Approximate values from a learned model for real and hypothetical materials (not calculations):

1. CaZnO2 (space group R-3m, #166): ML-r²SCAN stabilisation energy of the hole polaron 248 meV
2. YSeO3Cl (space group P2_1/c, #14): ML-r²SCAN Poisson's ratio ν 0.26
3. Pu3MgVZn3F20 (space group P-1): ML-r²SCAN+U magnon band width 1.5 meV
4. LaAsS3 (space group C2/m, #12): ML-r²SCAN+rVV10 longitudinal wave velocity 3.8 km s⁻¹